These calculated values have been blurred a little, so none is exact

sapphire (alumina), native O interstitial next to a substitutional Y impurity at the Al site by approximate HSE => Eb (> 0 is attractive) for Y(Al)^+ + O(i)^+ → (Y(Al)-O(i))^2+ 0.19 eV
wurtzite GaN (space group P63mc), Al on Ga's site next to S on N's site by approximate HSE => Eb (> 0 is attractive) for Al(Ga)^0 + S(N)^+ → (Al(Ga)-S(N))^+ 0.28 eV
monoclinic HfO2 (space group P21/c), Si on Hf's site next to Sr on Hf's site by approximate HSE (remark: the host may rearrange around Si_Hf–Sr_Hf(+1); a lower state of Si_Hf–Sr_Hf(+1) may be missing; the host may rearrange around Sr_Hf(0)) => Eb (> 0 is attractive) for Si(Hf)^+ + Sr(Hf)^0 → (Si(Hf)-Sr(Hf))^+ 1.53 eV
AlN (aluminum nitride), substitutional Li impurity at the Al site next to a substitutional Li impurity at the Al site by approximate HSE (remark: Li_Al–Li_Al can rearrange into a lower defect) => Eb (> 0 is attractive) for Li(Al)^- + Li(Al)^0 → (Li(Al)-Li(Al))^- -0.01 eV
HfSiO4 (space group I41/amd), Si on Hf's site next to interstitial H by approximate HSE => Eb (> 0 is attractive) for Si(Hf)^0 + H(i)^- → (Si(Hf)-H(i))^- 2.46 eV
tetragonal SrTiO3 (space group I4/mcm), Mg on Ti's site next to Mg on Ti's site by approximate HSE (remark: sensitive to the host's soft mode; the perfect host can distort, which the reference lacks; the host may rearrange around Mg_Ti–Mg_Ti(0); the host may rearrange around Mg_Ti(0)) => Eb (> 0 is attractive) for neutral defects -0.33 eV
h-BN (space group P63/mmc), C on B's site next to O on N's site by approximate HSE => Eb (> 0 is attractive) for C(B)^- + O(N)^- → (C(B)-O(N))^2- 1.98 eV
β-gallium oxide (space group C2/m), H at an interstitial site next to a substitutional Zn impurity at the Ga site by approximate HSE => Eb (> 0 is attractive) for Zn(Ga)^- + H(i)^+ → (Zn(Ga)-H(i))^0 1.14 eV
monoclinic ZrO2 (space group P21/c), Ti on Zr's site next to interstitial F by approximate HSE (remark: the host may rearrange around Ti_Zr–F_i(0); Ti_Zr–F_i can rearrange into a lower defect; the host may rearrange around F_i(0); F_i can rearrange into a lower defect) => Eb (> 0 is attractive) for Ti(Zr)^0 + F(i)^0 → (Ti(Zr)-F(i))^0 0.24 eV
zinc-blende SiGe (space group F-43m), Sb on Si's site next to interstitial O, an ordered alloy by approximate HSE => Eb (> 0 is attractive) for neutral defects 0.18 eV
Si (silicon), As on a lattice site next to As on a lattice site by approximate HSE => Eb (> 0 is attractive) for As(Si)^+ + As(Si)^+ + e⁻ → (As(Si)-As(Si))^+ 0.21 eV
zinc-blende GaAs (space group F-43m), As on Ga's site next to In on Ga's site by approximate HSE => Eb (> 0 is attractive) for As(Ga)^2+ + In(Ga)^0 → (As(Ga)-In(Ga))^2+ 0.13 eV